The (11-23) surface of FeSc3O6 (space group R3) (from the bulk band edges) was studied in ML-r2SCAN, where its E_vac − E_VBM equals 6.2 eV.
Within ML-HSE06, a (111) slab of orthorhombic Cu2CaO3 (space group Cmmm, No. 65) (from the bulk band edges) is found to have an E_vac − E_VBM of 5.6 eV.